Mo(110) on SrF2(111) (fluorite structure) / ML-r2SCAN+rVV10 with HSE06 band edges / n-type barrier height 2.86 eV
Ce(001) on HfO2(101) (tetragonal zirconia structure) / ML-r2SCAN+rVV10 with HSE06 band edges / n-type barrier height 1.52 eV